Machine-learning estimates, not calculations

formula, method, remark, interfacial work of separation [J m-2]
Bi(0001) covered by Ti₂AlN(101̄0), ML-predicted r2SCAN+rVV10, -, 1.1
ZnTe(111)A covered by Y₅Ge₃(0001), ML-predicted r2SCAN+rVV10, this method failed a lab check: work of separation, 1.9
I-4 Ni3P(101) on Pbcn AlTaO4(010), ML-predicted r2SCAN+rVV10, this method failed a lab check: work of separation, 1.3
R-3m LiCoO2(10-14) on I41/a BaMoO4(001), ML-predicted r2SCAN+rVV10, -, 0.8
CuBr(110) covered by TaS₂(0001), ML-predicted r2SCAN+rVV10, this method failed a lab check: work of separation, 0.5
Pnnm CrB4(100) on Fm-3m NaCl(100), ML-predicted r2SCAN+rVV10, this method failed a lab check: work of separation, 1.4
Zr₅Te₆(112̄0) covered by A15 W(110), ML-predicted r2SCAN+rVV10, -, 3
CoSn(0001) covered by NbB₂(0001), ML-predicted r2SCAN+rVV10, -, 5.4
Fm-3m NbN(100) on I4/mmm Rb2CaH4(001), ML-predicted r2SCAN+rVV10, this method failed a lab check: work of separation, 0.6
Pt-terminated PtCoO₂(0001) (delafossite structure)/CuAu(101) interface, ML-predicted r2SCAN+rVV10, "this method has passed no lab check, and failed one on pairs that react", 4.2
YNiSb(110) covered by In(110), ML-predicted r2SCAN+rVV10, this method failed a lab check: work of separation, 1.5
Pm-3n Mo3Si(111) on P6/mmm LaGa2(10-11), ML-predicted r2SCAN+rVV10, -, 2.9
ZnGa₂Se₄(100) covered by GaAs(100), ML-predicted r2SCAN+rVV10, -, 1
P42/nmc ZrO2(001) on Pna21 CdP2(010), ML-predicted r2SCAN+rVV10, -, 0.6
PaIr₃(110) covered by TaIrTe₄(001), ML-predicted r2SCAN+rVV10, -, 1.8
NiSi₂(111) (fluorite structure)/CuZn(110) interface, ML-predicted r2SCAN+rVV10, "this method has passed no lab check, and failed one on pairs that react", 2.5
V₃Si(110) covered by NiSb(101̄1), ML-predicted r2SCAN+rVV10, -, 4.1
TmAu(110) covered by TiAl₃(001), ML-predicted r2SCAN+rVV10, -, 2.6
KErTe₂(101̄4) covered by Ca₂Si(100), ML-predicted r2SCAN+rVV10, -, 0.9
B(112̄0) covered by SrF₂(110), ML-predicted r2SCAN+rVV10, -, 1.2
P63/mmc Ti(0001) on Pm-3m LaZn(110), ML-predicted r2SCAN+rVV10, -, 2.8
ScNiSb(110) covered by SrSe(100), ML-predicted r2SCAN+rVV10, -, 0.7
Pm-3m TbZn(111) on Cmc21 Si2N2O(010), ML-predicted r2SCAN+rVV10, this method failed a lab check: work of separation, 3.3
VTc(111) covered by In(101), ML-predicted r2SCAN+rVV10, -, 3.2
NbAs(103) covered by Mg(0001), ML-predicted r2SCAN+rVV10, -, 1.6
MgTi₂O₅(001) covered by RbH(100), ML-predicted r2SCAN+rVV10, -, 0.7
Fd-3m LaRu2(111) on Fd-3m NdPt2(111), ML-predicted r2SCAN+rVV10, -, 3.7
CoSi(001) (FeSi structure)/Cu(111) interface, ML-predicted r2SCAN+rVV10, "this method has passed no lab check, and failed one on pairs that react", 3.3
Fd-3m LaRu2(100) on P42/nmc ZrO2(100), ML-predicted r2SCAN+rVV10, this method failed a lab check: work of separation, 2.1
Pm-3m TmTl(110) on P63mc GaN(11-20), ML-predicted r2SCAN+rVV10, this method failed a lab check: work of separation, 1.9
Rh(111) covered by Pd₄Se(001), ML-predicted r2SCAN+rVV10, -, 3.5
Y₂C(101̄4) covered by RuAl(110), ML-predicted r2SCAN+rVV10, -, 2.8